At the ML-r2SCAN with hybrid band edges level, a-Ta0.6Ga0.4O1.9 in contact with GaN (remark: a learned potential made the glass; this method failed a lab check) shows a conduction band offset (CBO, barrier for electrons) of 1.5 eV.
At the ML-r2SCAN with hybrid band edges, after melting in r2SCAN level, a-Si0.6Al0.4O1.8 in contact with Ge (remark: this method failed a lab check) shows a conduction band offset (CBO, barrier for electrons) of 4.1 eV.
According to ML-r2SCAN with hybrid band edges, a-HfO1.71N0.19 in contact with WSe2 monolayer (remark: a learned potential made the glass; this method failed a lab check) has a conduction band offset (CBO, barrier for electrons) of 1.5 eV.
At the ML-r2SCAN with hybrid band edges level, a-Sn0.8Al0.2O1.38N0.35 in contact with 4H-SiC (remark: a learned potential made the glass; this method failed a lab check) shows a conduction band offset (CBO, barrier for electrons) of -1.5 eV.
At the ML-r2SCAN with hybrid band edges level, a-Be0.8Si0.2O1.2 in contact with 4H-SiC (remark: a learned potential made the glass; this method failed a lab check) shows a conduction band offset (CBO, barrier for electrons) of 2.2 eV.
According to ML-r2SCAN with hybrid band edges, amorphous Ho0.7Ge0.3O1.65 on GaN (remark: a learned potential made the glass; this method failed a lab check; 4f levels left out) has a conduction band offset (CBO, barrier for electrons) of 1.4 eV.
According to ML-r2SCAN with hybrid band edges, a-Be0.7Si0.3O0.95N0.24 in contact with GaN (remark: a learned potential made the glass; this method failed a lab check) has a conduction band offset (CBO, barrier for electrons) of 3.2 eV.
At the ML-r2SCAN with hybrid band edges level, a-Dy2O3 in contact with InGaP2 (remark: a learned potential made the glass; this method failed a lab check; 4f levels left out) shows a conduction band offset (CBO, barrier for electrons) of 1.5 eV.